Machine-learning estimates for materials that may not exist.

ML-r2SCAN meta-GGA run on CaTb3O5(OH) [No. 33], (201) surface plane, from the bulk band edges (remark: 4f levels left out) finished: ionization energy = 5.52 eV
ML-r2SCAN meta-GGA run on Cs3Mo2O8H (001) surface [No. 12], from the bulk band edges finished: ionization energy = 6.60 eV
ML-r2SCAN meta-GGA run on Ra2Ru3O8 (31-1) surface [No. 12], from the bulk band edges finished: ionization energy = 4.03 eV
ML-r2SCAN+rVV10 run on olivine-type Er2ZnS4 (100) surface, from the bulk band edges (remark: 4f levels left out) finished: ionization energy = 6.83 eV
ML-r2SCAN meta-GGA run on ScAg3P2S8 (001) surface [No. 15], from the bulk band edges finished: ionization energy = 6.13 eV
ML-r2SCAN meta-GGA run on In2PdO4 (001) surface [No. 130], from the bulk band edges finished: ionization energy = 5.42 eV
ML-HSE06 hybrid DFT run on Sr4TiN4 [P-1], (001) surface, from the bulk band edges finished: ionization energy = 2.00 eV
ML-HSE06 hybrid DFT run on CuBO2 [I-42d], (112) surface, from the bulk band edges finished: ionization energy = 5.84 eV
ML-HSE06 hybrid DFT run on Ca3V9PWO26 (110) surface [No. 62], from the bulk band edges finished: ionization energy = 6.44 eV
ML-r2SCAN+rVV10 run on TlHoSe2 (10-17) surface [No. 166], from the bulk band edges (remark: 4f levels left out) finished: ionization energy = 4.40 eV
ML-HSE06 hybrid DFT run on Sb3PTe6 (10-2) surface [No. 11], from the bulk band edges finished: ionization energy = 4.71 eV
ML-r2SCAN+rVV10 run on CsLa2AgS4 (010) surface [No. 63], from the bulk band edges finished: ionization energy = 3.02 eV
ML-r2SCAN meta-GGA run on rankinite (tricalcium disilicate), (100) surface plane, from the bulk band edges finished: ionization energy = 5.81 eV
ML-HSE06 hybrid DFT run on CaYSnBr4Cl3 (100) surface [No. 2], from the bulk band edges finished: ionization energy = 7.14 eV
ML-r2SCAN meta-GGA run on MgRuO3 (10-14) surface [No. 148], from the bulk band edges finished: ionization energy = 5.53 eV
ML-HSE06 hybrid DFT run on BeIn2SiS4 [P2/c], (10-1) surface, from the bulk band edges finished: ionization energy = 5.18 eV
ML-HSE06 hybrid DFT run on TlOsF6 (10-11) surface [No. 166], from the bulk band edges finished: ionization energy = 8.46 eV
ML-HSE06 hybrid DFT run on LaMgBeGaO5 (111) surface [No. 140], from the bulk band edges finished: ionization energy = 6.47 eV
ML-r2SCAN+rVV10 run on CsLa3CBr6 (10-1) surface [No. 12], from the bulk band edges finished: ionization energy = 3.97 eV
ML-HSE06 hybrid DFT run on Mn3Ga2Co3Mo2O20 (101) surface [No. 3], from the bulk band edges finished: ionization energy = 8.25 eV
ML-r2SCAN meta-GGA run on TlPS4 (100) surface [No. 82], from the bulk band edges finished: ionization energy = 6.37 eV
ML-HSE06 hybrid DFT run on Ti2NbInBi4O14 (001) surface [No. 12], from the bulk band edges finished: ionization energy = 6.04 eV
ML-HSE06 hybrid DFT run on NiTcSbO7 (0001) surface [No. 147], from the bulk band edges finished: ionization energy = 9.49 eV
ML-r2SCAN meta-GGA run on SrMo2O7 [P1], (001) surface, from the bulk band edges finished: ionization energy = 8.10 eV